Approximate values from a learned model for known or invented materials:

- YOF(0001)/Re(0001) interface: ML-r²SCAN+rVV10 with HSE06 band edges n-type Schottky barrier height 2.97 eV
- YAlO3(001)/Hf(0001) interface: ML-r²SCAN+rVV10 with HSE06 band edges n-type Schottky barrier height 2.60 eV
- corundum-structured In2O3(0001)/Cu(111) interface: ML-r²SCAN+rVV10 with HSE06 band edges n-type Schottky barrier height -0.05 eV
- MgCO3(10−14)/Re(0001) interface: ML-r²SCAN+rVV10 with HSE06 band edges n-type Schottky barrier height 2.61 eV
- Ta3N5(110)/K(110) interface: ML-r²SCAN+rVV10 with HSE06 band edges n-type Schottky barrier height -0.06 eV
- Rh(111) on CaMoO4(001) (scheelite structure): ML-r²SCAN+rVV10 with HSE06 band edges n-type Schottky barrier height 0.95 eV
- CaCO3(10−14)/CuZn(110) interface: ML-r²SCAN+rVV10 with HSE06 band edges n-type Schottky barrier height 3.71 eV
- Ca-terminated CaSnO3(010)/Os(0001) interface: ML-r²SCAN+rVV10 with HSE06 band edges n-type Schottky barrier height 0.65 eV
- MgCO3(10−14)/TiAl(101) interface: ML-r²SCAN+rVV10 with HSE06 band edges n-type Schottky barrier height 2.15 eV
- YPO4(100)/Cu(001) interface: ML-r²SCAN+rVV10 with HSE06 band edges n-type Schottky barrier height 3.47 eV
- Cr(110) on Zr-ended CaZrO3(010) (orthorhombic perovskite structure): ML-r²SCAN+rVV10 with HSE06 band edges n-type Schottky barrier height 1.64 eV
- BaO-terminated BaZrO3(001)/Pd(001) interface: ML-r²SCAN+rVV10 with HSE06 band edges n-type Schottky barrier height 2.26 eV